Machine-learning estimates for known or invented materials.

ML-r2SCAN with HSE06 band edges gives a lithium atom occupying a zinc lattice site in zinc oxysulfate (Zn₃O(SO₄)₂) in P2₁/m, No. 11 (remark: further charges may be stable) a transition level above valence band (0/-1) of 1.33 eV.
ML-HSE06 gives a tantalum atom occupying a tungsten lattice site in barium tungsten sulfide Ba₃W₂S₉ in R3̄c, No. 167 (remark: further charges may be stable) a transition level above valence band (0/-1) of 0.31 eV.
ML-r2SCAN+rVV10 with HSE06 band edges gives Zn on Se's site in MgZn2Se3 in Cc (remark: further charges may be stable) a transition level above valence band (0/-1) of 2.47 eV.
ML-r2SCAN with HSE06 band edges gives a zirconium atom occupying a lanthanum lattice site in lanthanum manganese nitride La₅Mn₃N₈ in Cmcm, No. 63 (remark: further charges may be stable) a transition level above valence band (0/-1) of 1.18 eV.
ML-HSE06 gives a zinc antisite on the strontium site in strontium zinc telluride Sr₂ZnTe₃ in Pnma, No. 62 (remark: further charges may be stable) a transition level above valence band (0/-1) of 1.73 eV.
ML-r2SCAN with HSE06 band edges gives Al on Si's site in Si in Fd-3m (remark: further charges may be stable) a transition level above valence band (0/-1) of 0.05 eV.
ML-HSE06 gives a cadmium antisite on the tin site in kesterite Ag₂CdSnS₄ (remark: further charges may be stable) a transition level above valence band (0/-1) of 0.39 eV.
ML-PBE0 gives N on O's site in MgO in Fm-3m (remark: further charges may be stable) a transition level above valence band (0/-1) of 2.93 eV.
ML-r2SCAN with HSE06 band edges gives a tellurium atom occupying an antimony lattice site in hafnium palladium aluminum antimonide Hf₂Pd₂AlSb in I4̄2d, No. 122 (remark: further charges may be stable) a transition level above valence band (0/-1) of 0.92 eV.
ML-r2SCAN+rVV10 with HSE06 band edges predicts that an indium antisite on the sulfur site in rubidium indium sulfide RbInS₂ in P1̄, No. 2 (remark: further charges may be stable) has a transition level above valence band (0/-1) of 2.44 eV.
ML-r2SCAN+rVV10 with HSE06 band edges gives an indium atom occupying a cadmium lattice site in ordered Mg₀.₂₅Cd₀.₅Zn₀.₂₅Te in I4̄, No. 82 (remark: further charges may be stable) a transition level above valence band (0/-1) of 1.94 eV.
ML-r2SCAN with HSE06 band edges gives a magnesium atom occupying a gallium lattice site in gallium nitride (GaN) in P4₂/mnm, No. 136 (remark: further charges may be stable) a transition level above valence band (0/-1) of 0.42 eV.
ML-r2SCAN with HSE06 band edges gives Mg on Bi's site in Bi6SeO12 in R-3 (remark: further charges may be stable) a transition level above valence band (0/-1) of 0.86 eV.
ML-DD-RSH-CAM predicts that a lithium atom occupying a strontium lattice site in strontium indium oxide Sr₂In₂O₅ in Ima2, No. 46 (remark: further charges may be stable) has a transition level above valence band (0/-1) of 1.09 eV.
ML-r2SCAN with HSE06 band edges predicts that a tellurium monovacancy in ordered CuGe₀.₅Si₀.₅Te₂ in P4₁, No. 76 (remark: further charges may be stable) has a transition level above valence band (0/-1) of 0.63 eV.
ML-HSE06 predicts that a cesium monovacancy in cesium sodium gallium antimonide Cs₆Na₃GaSb₄ in P6₃/mmc, No. 194 (remark: further charges may be stable) has a transition level above valence band (0/-1) of 0.27 eV.
ML-DD-RSH-CAM gives the hydrogen interstitial in lutetium molybdenum oxide Lu₆MoO₁₂ in R3̄, No. 148 (remark: further charges may be stable) a transition level above valence band (0/-1) of 4.22 eV.
ML-HSE06 gives N on O's site in Y2O3 in C2/m (remark: further charges may be stable) a transition level above valence band (0/-1) of 2.03 eV.
ML-HSE06 predicts that a phosphorus atom occupying a sulfur lattice site in boron disulfide (BS₂) in P2₁/c, No. 14 (remark: further charges may be stable) has a transition level above valence band (0/-1) of 2.10 eV.
ML-HSE06 predicts that a tin atom occupying a strontium lattice site in strontium yttrium fluoride SrYF₅ in C2/c, No. 15 (remark: further charges may be stable) has a transition level above valence band (0/-1) of 7.74 eV.
ML-r2SCAN with HSE06 band edges predicts that an oxygen monovacancy in triclinic CaGe₂O₅ (remark: further charges may be stable) has a transition level above valence band (0/-1) of 4.44 eV.
ML-HSE06 predicts that an aluminum atom occupying a magnesium lattice site in Mg₂GaSbN₄ in Pmn2₁, No. 31 (remark: further charges may be stable) has a transition level above valence band (0/-1) of 2.95 eV.
ML-HSE06 predicts that a lithium atom occupying a calcium lattice site in dicalcium silicide (Ca₂Si) in Pnma, No. 62 (remark: further charges may be stable) has a transition level above valence band (0/-1) of 0.00 eV.
ML-HSE06 gives the hydrogen interstitial in pyrite-type platinum pernitride (remark: further charges may be stable) a transition level above valence band (0/-1) of 1.88 eV.